Calculated results with some random noise added

According to approximate r2SCAN, diffusing Ni interstitials in charge state +2 in θ-Al2O3 (unpaired electrons: 2) has a migration barrier (along [0 1 0]) of 1.17 eV. According to approximate HSE06, a single Si atom replacing Zr in the first coordination shell of the V_O defect in monoclinic ZrO2 [P21/c] has a binding energy in the neutral charge state of 0.88 eV. At the approximate HSE06 level, a N_O substitution in rutile GeO2 [P42/mnm] (remark: the host may rearrange around N_O(+4)) shows a +4/0 thermodynamic level (from VBM) of 0.31 eV. According to approximate r2SCAN, Ag on interstitial sites in the +1 charge state in C (diamond-cubic) has a rate-limiting migration barrier (in all three dimensions) of 3.78 eV. According to approximate HSE06, a nearest-neighbor pair of a N atom at an interstitial site and a Si_Ga substitution in wurtzite GaN [P63mc] has an energy lowering upon pairing, Si_Ga(+1) + N_i(-1) → Si_Ga–N_i(0) of 1.45 eV. According to approximate HSE06, the N_As substitutional defect next to one H atom in an interstitial position in zinc-blende GaAs [F-43m] has a binding energy (positive if they attract) (Fermi level at mid-gap) of 1.32 eV. At the approximate HSE06 level, substitutional N on the O sublattice next to Sn replacing a Si atom in alpha-quartz SiO2 [P3221] (remark: the host may rearrange around N_O–Sn_Si(+2)) shows a fixed-charge binding energy for N_O(+1) + Sn_Si(0) + h⁺ → N_O–Sn_Si(+2) of 1.39 eV. At the approximate HSE06 level, La on Hf's site next to Si on Hf's site in HfZrO4 [Pc] (an ordered alloy) (remark: the host may rearrange around La_Hf–Si_Hf(+1)) shows a defect-pair binding energy for La_Hf(0) + Si_Hf(+1) → La_Hf–Si_Hf(+1) of 0.44 eV. At the approximate HSE06 level, substitutional C on the O site and S substituting for O on neighbouring sites in β-Ga2O3 [C2/m] (remark: C_O–S_O(+4) may not be converged; the host may rearrange around C_O–S_O(+4)) shows a position of the +4/+2 level above the VBM of 1.84 eV. According to approximate r2SCAN, Si on interstitial sites in charge state 0 in wurtzite BeO (remark: The test that the top is a first-order saddle didn't settle) has a hopping barrier for long-range diffusion (within the (0 0 1) plane) of 0.51 eV. At the approximate HSE06 level, substitutional oxygen on the carbon sublattice next to interstitial nitrogen in 4H-SiC (remark: O_C–N_i(+1) can rearrange into a lower defect; O_C–N_i can rearrange into a lower defect; N_i can rearrange into a lower defect) shows a binding energy (positive if they attract) (O_C(+2) + N_i(-1) → O_C–N_i(+1)) of 3.12 eV. According to approximate HSE06, the -3 state of La_Y bound to a nearest-neighbour Y vacancy in YOF (rhombohedral) has a migration barrier (within the (0 0 1) plane) of 3.5 eV. According to approximate r2SCAN, the +2 state of the interstitial S atom in CaF2 [Fm-3m] (fluorite-type) has a kinetic barrier to long-range diffusion (in all three dimensions) of 1.22 eV. According to approximate HSE06, Pd migration by the interstitial mechanism in In2O3 [Ia-3] (bixbyite, charge +2, unpaired electrons: 2) (remark: The lowest form's or the saddle's largest moves, in the smaller cell and then in HSE06, add up to over 0.8 Å, so HSE06's value is less sure; If the spin changes on the way, to 0 unpaired electrons, the barrier in r2SCAN could be as low as 1.35 eV; If the spin changes on the way, to 0 unpaired electrons, the barrier in HSE06 could be as low as 1.25 eV) has a rate-limiting migration barrier (in all three dimensions) of 1.56 eV. According to approximate r2SCAN, interstitial Sb atoms, q = -1 in ZrSiO4 [I41/amd] (zircon-type) has a migration barrier (along [0 0 1]) of 0.02 eV. At the approximate HSE06 level, a tellurium atom occupying a silicon site beside bismuth on the silicon site in diamond cubic Si [Fd-3m] shows a +3/+1 level, VBM-referenced of 0.21 eV.